# Predictions of a model fitted to DFT (not first-principles results)

crystal	space group	functional	rigidity modulus [GPa]
MnPt₂Ag	P4/mmm, No. 123	ML-r2SCAN	66
Sc₄Be₁₅Si₂Ge₆	P4₂/mmc, No. 131	ML-r2SCAN	92
Y₃GaN	Pm-3m, No. 221	ML-r2SCAN	72
Sc₄GaGeO	Cmcm, No. 63	ML-r2SCAN	56
KAg₂BH₈	P2₁/m, No. 11	ML-r2SCAN	9.0
TiMoCo₂Ge₂	I-42d, No. 122	ML-r²SCAN+rVV10	107
HfZr₈Os₃B₁₂	Pmm2, No. 25	ML-PBEsol	177
Ca₂Fe₁₄V₃	R-3m, No. 166	ML-r2SCAN	65